Q: What does ML-HSE06 hybrid DFT give for a Sn self-interstitial in Sn9TiO20 (C2/m) (remark: further charges may be stable)?
A: The charge-state transition level (1+/0) referenced to the VBM is 3.23 eV.

Task: estimate the ML-HSE06 on a learned potential's paths result for Be migration by the vacancy mechanism in Be2V2O7 (C2/c) (charge: 2, path: the easiest).
Answer: migration energy barrier 1.48 eV